Estimated by a model fitted to DFT

Calculations on hexagonal Mg (10-10) on top of hexagonal LiPd (0001) with ML-predicted r2SCAN+rVV10 yield an ideal work of separation of 2.69 J m-2.
Calculations on tetragonal Mo<sub>5</sub>Si<sub>3</sub> (110) on top of cubic Ar (111) with ML-predicted r2SCAN+rVV10 (remark: this method failed a lab check: work of separation) yield an ideal work of separation of 0.21 J m-2.